Estimates for ideal, clean interfaces

When a F-43m NdPdBi(110)/Pm-3m SrTiO3(110) stack is calculated with ML-estimated r2SCAN+rVV10, the work of separation is 1.42 J/m². We ran ML-estimated r2SCAN+rVV10 on a Cmcm TiSi2(010)/Fm-3m ZrO2(110) stack (remark: this method failed a lab check: work of separation) and found that its work of separation is 2.69 J/m². We ran ML-estimated r2SCAN+rVV10 on C2/m NbSb2(001) on Pnma GdAlO3(100) (remark: this method failed a lab check: work of separation) and found that its work of separation is 1.86 J/m². We ran ML-estimated r2SCAN+rVV10 on P-3m1 Ti2O(10-10) on C2/c Ta6S(001) and found that its work of separation is 4.57 J/m². When a Fm-3m TiN(100)/F-43m VFeSb(110) stack is calculated with ML-estimated r2SCAN+rVV10 (remark: this method failed a lab check: work of separation), the work of separation is 1.79 J/m². When a Pm-3m Sc3InN(110)/Pm-3m RbCaF3(110) stack is calculated with ML-estimated r2SCAN+rVV10 (remark: this method failed a lab check: work of separation), the work of separation is 1.2 J/m². When a P63/mmc Ti3SiC2(0001)/Pm-3m TiIr3(111) stack is calculated with ML-estimated r2SCAN+rVV10, the work of separation is 5.58 J/m². When P6/mmm YCu5(10-10) on P4/nmm NdOBr(001) is calculated with ML-estimated r2SCAN+rVV10 (remark: this method failed a lab check: work of separation), the work of separation is 0.57 J/m². When a P63/mmc Tm(0001)/Imma BaAg2(011) stack is calculated with ML-estimated r2SCAN+rVV10, the work of separation is 1.66 J/m². We ran ML-estimated r2SCAN+rVV10 on P4/mcc TaTe4(100) on Fm-3m Rb2PtCl6(110) (remark: this method failed a lab check: work of separation) and found that its work of separation is 0.24 J/m². When a Fm-3m PrH2(110)/Fm-3m ThN(100) stack is calculated with ML-estimated r2SCAN+rVV10, the work of separation is 1.34 J/m². When a P63/mcm Ti5Si3(10-10)/Pm-3m YPd3(111) stack is calculated with ML-estimated r2SCAN+rVV10, the work of separation is 3.49 J/m². When P42/mnm Ti2N(210) on Pm-3m ErMg(110) is calculated with ML-estimated r2SCAN+rVV10, the work of separation is 2.69 J/m². When Y(0001) on HfO2(−111) (baddeleyite structure) is calculated with ML-estimated r2SCAN+rVV10 (remark: this method failed a lab check: a work of adhesion's change between two substrates), the work of separation is 1.95 J/m². We ran ML-estimated r2SCAN+rVV10 on a P63/mmc RhTe(10-11)/F-43m AlAs(110) stack (remark: this method failed a lab check: work of separation) and found that its work of separation is 1.23 J/m². When V(110) on GeO2(0001) (quartz structure) is calculated with ML-estimated r2SCAN+rVV10 (remark: this method failed a lab check: a work of adhesion's change between two substrates), the work of separation is 2.9 J/m². When a P-6m2 MoP(0001)/Pm-3m YB6(110) stack is calculated with ML-estimated r2SCAN+rVV10, the work of separation is 4.45 J/m². When a Pnma LaLuO3(100)/I-42m Cu2ZnGeSe4(001) stack is calculated with ML-estimated r2SCAN+rVV10, the work of separation is 0.8 J/m². When a Fd-3m Ge(100)/Cmc21 Sr2Nb2O7(010) stack is calculated with ML-estimated r2SCAN+rVV10, the work of separation is 0.5 J/m². When Hf(0001) on ReO3(110) (rhenium trioxide structure) is calculated with ML-estimated r2SCAN+rVV10 (remark: this method has passed no lab check, and failed one on pairs that react), the work of separation is 4.28 J/m². When a Pm-3m CuAu3(100)/I4/m Zr5Te4(110) stack is calculated with ML-estimated r2SCAN+rVV10, the work of separation is 1.57 J/m². When a P-4m2 Ga2AsP(100) [zincblende (110)]/P-3m1 Ac2O3(0001) stack is calculated with ML-estimated r2SCAN+rVV10, the work of separation is 1.02 J/m². We ran ML-estimated r2SCAN+rVV10 on a P6/mmm YSi2(10-10)/R-3 MnTiO3(01-12) stack (remark: this method failed a lab check: work of separation) and found that its work of separation is 1.13 J/m². When Fm-3m Cs2ZrCl6(111) on I41/amd ThSiO4(100) is calculated with ML-estimated r2SCAN+rVV10, the work of separation is 0.58 J/m². When a Pm-3m ThRh3(100)/I4/mcm Co2B(110) stack is calculated with ML-estimated r2SCAN+rVV10, the work of separation is 4.68 J/m². We ran ML-estimated r2SCAN+rVV10 on P6/mmm YSi2(11-20) on Fm-3m Pd(100) and found that its work of separation is 3.86 J/m². When a Fm-3m Th(111)/Pm-3m TiTc(100) stack is calculated with ML-estimated r2SCAN+rVV10, the work of separation is 4.64 J/m². When a Pm-3m MgAu(100)/I4/mmm TiAl3(001) stack is calculated with ML-estimated r2SCAN+rVV10, the work of separation is 2.81 J/m². When a F-43m ZnS(110)/Pm-3m Sr3BiN(110) stack is calculated with ML-estimated r2SCAN+rVV10, the work of separation is 1.04 J/m². We ran ML-estimated r2SCAN+rVV10 on Ce(001) on SnO2(101) (rutile structure) (remark: this method failed a lab check: a work of adhesion's change between two substrates) and found that its work of separation is 6.24 J/m². We ran ML-estimated r2SCAN+rVV10 on a P-62m Pd2Si(0001)/P63/mmc K3P(0001) stack (remark: this method failed a lab check: work of separation) and found that its work of separation is 0.78 J/m². When a P63/mcm Zr5Si3(10-10)/Pm-3m Ti3AlC(100) stack is calculated with ML-estimated r2SCAN+rVV10, the work of separation is 3.57 J/m².